To the reader: each result here is what a machine-learned model estimates the named functional would give, not a calculation or measurement. Some random noise has been added.

In this work, the film-substrate work of separation (including relaxation, with the impurity remaining on the surface where it is more stable) for Pt(111) deposited over 11.1 magnesium atoms per square nanometre on AlF₃(011̄2) (remark: not checked against measurements) at the ML-estimated r2SCAN level is about 1.0 J m⁻².
We report the ML-estimated r²SCAN+rVV10 relaxed film-substrate work of separation for the Mg(0001)/MgO(001) boundary decorated with 1.22 ML of manganese (remark: this method failed a lab check: a work of adhesion's change between two substrates) as about 0.9 J m⁻².
The relaxed separation work obtained with ML-estimated r²SCAN+rVV10 for Ir(001) in contact with IrO₂(101) across an interface containing 3.4e14 boron atoms per square centimetre (remark: this method has passed no lab check, and failed one on pairs that react) is about 2.7 J m⁻².
If you need the separation energy per unit area (after relaxation, impurity kept on the side that minimizes the energy) for SrMoO₃(110) coated with In(101), with 7.2 atoms/nm² of carbon at the boundary (remark: this method has passed no lab check, and failed one on pairs that react), ML-estimated r²SCAN+rVV10 gives about 0.95 J m⁻².
The relaxed work of separation that ML-estimated r²SCAN+rVV10 assigns to an interface holding 2.8 silicon atoms per square nanometre between Cr(110) and rutile-type GeO₂(110) (remark: this method failed a lab check: a work of adhesion's change between two substrates) is 1.5 J m⁻².
Note that the ML-estimated r²SCAN+rVV10 work of adhesion (energy per area to part the interface into relaxed surfaces, leaving the impurity where the energy is lower) for the interface between Al(001) and B-terminated AlB₂(0001) containing 9.7e14 hydrogen atoms per square centimetre (remark: this method has passed no lab check, and failed one on pairs that react) is 1.19 J m⁻².
The entry for the Sn(100)/rock salt-type TaN(001) interface after the addition of 0.80 ML of boron (remark: this method has passed no lab check, and failed one on pairs that react) records the ML-estimated r²SCAN+rVV10 relaxed separation work as 1.7 J m⁻².
For the work of separation (relaxed separated slabs minus the joined interface, per unit area, with the impurity on its preferred side) for the interface between Cd(0001) and V-terminated SrVO₃(001) containing 1.06 ML of chlorine (remark: not checked against measurements), the ML-estimated r2SCAN value is 0.66 J m⁻².
The predicted work of separation for Al(001) in contact with β-gallia-type Ga₂O₃(010) across an interface containing 11.6 atoms of magnesium per square nanometre (remark: this method failed a lab check: a work of adhesion's change between two substrates), using ML-estimated r²SCAN+rVV10, is about 1.7 J m⁻².
ML-estimated r2SCAN | Mo(110) on VB(101) with a sheet density of 2.2e14 chromium atoms per cm² between them (remark: not checked against measurements) | relaxed work of separation (impurity left on the energetically preferred surface) | about 4.4 J m⁻²
The interfacial work of separation (both surfaces relaxed, impurity retained by the one that binds it more strongly) for Au(111) in contact with KCl(001) across an interface containing 0.31 ML of sulfur (remark: not checked against measurements), according to ML-estimated r2SCAN, is 0.2 J m⁻².
Modelling the Ni(001)/LiF(110) stack with 5.2 chlorine atoms per square nanometre between the layers (remark: not checked against measurements) with ML-estimated r2SCAN, one finds that the film-substrate work of separation (including relaxation, with the impurity remaining on the surface where it is more stable) is 0.0 J m⁻².
For a system consisting of the CuZn(110)/ZrN(001) interface with 4.2e14 chlorine atoms per square centimetre (remark: not checked against measurements), the ML-estimated r2SCAN relaxed work of separation (cost per unit area of detaching the film, with the impurity on the more favourable face) is 0.2 J m⁻².
At the ML-estimated r2SCAN level, the relaxed adhesion energy (work per area to split the interface, minimized over which surface keeps the impurity) for a layer of Fe(110) on a substrate of PdCoO₂(011̄2) with chlorine at a coverage of 0.20 ML sandwiched between them (remark: not checked against measurements) is 0.5 J m⁻².
The ML-estimated r²SCAN+rVV10 result for the relaxed separation work (lower of the values for leaving the impurity on the film or on the substrate) of Ag(111)/Pd₂Si(112̄1) with nitrogen at 1/2 monolayer coverage between film and substrate (remark: this method has passed no lab check, and failed one on pairs that react) is 1.17 J m⁻².
